Estimates from a network trained on simulations for materials that may not exist

ML-r²SCAN run on (10-10) hexagonal Ba6MnN5 surface [P63/mcm, #193], from the bulk band edges finished: VBM depth below vacuum = 1.95 eV
ML-r²SCAN+rVV10 run on barium magnesium fluoride (010)/tellurium dioxide (110) junction (remark: this method failed a lab check) finished: work of separation (WoS) = 0.42 J m⁻²
ML-r²SCAN+U run on monoclinic O5PdRuY [C2/c, #15] finished: formation energy = -1.81 eV/atom
ML-HSE06 run on monoclinic BGaSe2Te2Zn [C2, #5] finished: estimated band gap Eg = 2.10 eV
ML-r²SCAN run on a-SiO2–B2O3–PbO (79.6 mol% SiO2, 10.5 mol% B2O3, 9.9 mol% PbO) (remark: a learned potential made the glass) finished: static k value = 4.68
ML-r²SCAN+rVV10 run on 1L tin disulfide in contact with copper(111) finished: work per unit area to rigidly separate the interface = 1.96 J m⁻²
ML-r²SCAN run on a-GeO2–SiO2–Nb2O5 (58.2 mol% GeO2, 31.9 mol% SiO2, 9.9 mol% Nb2O5) (remark: a learned potential made the glass) finished: static k value = 6.25
ML-r²SCAN+rVV10 with HSE06 band edges run on 1L titanium trisulfide in contact with yttrium(0001) (remark: this method failed a lab check) finished: ΦBn = -0.04 eV